Surrogate-model predictions

α-quartz SiO2, nearest-neighbour pair of substitutional Se on the O site and F occupying one O site by ML-predicted HSE06 => binding energy (positive if they attract) (F_O(+1) + Se_O(+1) → F_O–Se_O(+2)) -0.42 eV
diamond cubic Si, 1NN complex of the Si interstitial with the N interstitial by ML-HSE06 => binding energy of the +1 complex 3.5 eV
theta-Al2O3 (C2/m), W substituting for Al immediately neighbouring Lu on the Al sublattice by ML-HSE06 => fixed-charge binding energy (q = -2) 0.45 eV
4H-SiC, boron in place of one silicon atom beside gold substituting for silicon by ML-estimated HSE06 (remark: shallow levels aren't counted) => transition level above valence band (-2/-3) 2.31 eV
diamond, I on C's site next to interstitial C by ML-HSE06 (remark: shallow levels aren't counted) => transition level for +3/+2 relative to the VBM 0.05 eV
rutile SnO2, Nb occupying one Sn site directly beside an extra Cu atom between lattice sites by ML-predicted HSE06 => binding energy of the +3 complex -0.57 eV
rutile TiO2, interstitial Mo atoms with charge +2 by ML-estimated r2SCAN => migration barrier 1.62 eV
monoclinic HfO2, substitutional Al on the Hf sublattice next to a N atom at an interstitial site by surrogate HSE06 (remark: shallow levels aren't counted) => ε(+2/+1) above the valence band maximum 1.72 eV
InGaZnO4 (P2/m), substitutional Fe on the In site adjacent to an interstitial Be atom, an ordered alloy by ML-predicted HSE06 => binding energy of the pair in charge state +1 1.4 eV
monoclinic ZrO2 (P21/c), W replacing a Zr atom beside a C_O substitution by estimated HSE06 => binding energy (positive if they attract) (between neutral defects) 3.4 eV
zinc-blende GaAs, Cu_i interstitial paired with interstitial nitrogen by ML-predicted HSE06 => fixed-charge binding energy (q = +1) 0.51 eV
ZnO, O-site Si with an adjacent O vacancy [0], wurtzite by surrogate r2SCAN => migration barrier 2.18 eV
zinc-blende AlAs (F-43m), Li substituting for Al beside a Be atom occupying an Al site by surrogate HSE06 => complex binding energy with E_F at the valence band's top 0.21 eV
wurtzite AlN, Zr on Al's site next to interstitial Ni by estimated HSE06 (remark: shallow levels aren't counted) => location of ε(+1/0) above the valence band edge 4.31 eV
tetragonal SrTiO3, nearest-neighbor pair of substitutional Te on the O sublattice and a Hf_Ti substitution by ML-estimated HSE06 => complex binding energy, Hf_Ti(0) + Te_O(+2) → Hf_Ti–Te_O(+2) -0.08 eV
alpha-BeO, extra, interstitial hydrogen atom beside hafnium substituting for beryllium by estimated HSE06 => binding energy of the +3 complex -1.37 eV
zinc-blende CdTe (F-43m), interstitial Te atom with Mg on the Cd sublattice as its nearest neighbour by ML-HSE06 => fixed-charge binding energy (q = +1) 0.28 eV
HfZrO4 (Pc), complex of a vacant Zr site and one Sc atom in place of a host Hf atom at nearest-neighbour separation, an ordered alloy by ML-estimated HSE06 => binding energy of the neutral pair 0.74 eV
zinc-blende GaP (F-43m), Re_Ga-Se_P pair by ML-estimated HSE06 (remark: shallow levels aren't counted) => transition level above valence band (+1/0) 1.41 eV
GeO2 (P42/mnm), Fe migration by the vacancy mechanism, rutile, on Ge's site, paired with a vacancy of Ge, charge 0 by ML-estimated r2SCAN => migration barrier 3.16 eV
monoclinic Ga2O3, nearest-neighbor pair of an extra, interstitial Fe atom and a F atom occupying an O site by surrogate HSE06 (remark: shallow levels aren't counted) => thermodynamic charge transition level (+2/+1) from the valence band 3.19 eV
2H-MoS2 (P63/mmc), niobium at a molybdenum site paired with interstitial sodium by estimated HSE06 => binding energy of the 0 complex 0.38 eV
rhombohedral perovskite LaAlO3, nearest-neighbour configuration of As at a site normally held by Al and the Cr_i defect by estimated HSE06 => binding energy (positive if they attract) (Fermi level at mid-gap) -0.09 eV
In0.5Ga0.5As, with In and Ga in alternate (001) planes (the real alloy is mostly random), complex of Mo in place of one In atom and a Si atom occupying an In site by estimated HSE06 (remark: shallow levels aren't counted) => +2/+1 level, VBM-referenced 0.32 eV
ZB InP, complex of Ga on the P sublattice and Sr substituting for In at nearest-neighbour separation by estimated HSE06 => binding energy (positive if they attract) (between neutral defects) 1.23 eV
SiGe, ordered as zinc blende (the real alloy is random), Cr_i^+2 by ML-predicted r2SCAN => migration energy 0.73 eV
cuprite Cu2O, nearest-neighbour configuration of a single N atom replacing O and a single W atom replacing Cu by ML-HSE06 => association energy for N_O(-1) + W_Cu(+1) → N_O–W_Cu(0) 1.11 eV
bixbyite In2O3, single C interstitial and the Na_In substitutional defect side by side by ML-estimated HSE06 => binding energy (positive if they attract) (Fermi level at the host's own trapped hole's level) 2.7 eV
orthorhombic Si2N2O, one As atom in place of a host O atom immediately neighbouring F on the O sublattice by surrogate HSE06 (remark: shallow levels aren't counted) => ε(0/-2) referenced to the valence band edge 4.39 eV
bulk hexagonal BN, Al occupying one B site directly beside the La_B substitutional defect by ML-estimated HSE06 => binding energy of the pair in charge state +2 0.94 eV
wurtzite GaN, mobile interstitial S with charge +2 by estimated r2SCAN => migration barrier 1.36 eV
Ge-I, Bi_Ge-N_Ge complex by surrogate HSE06 => binding energy evaluated at the valence band's top 0.63 eV